# Learned estimates of DFT results for possibly hypothetical materials (not simulated directly)

With ML-HSE, we obtain for MgCaPt₂O₆ (Cmmm, No. 65) an electronic permittivity of 5.66.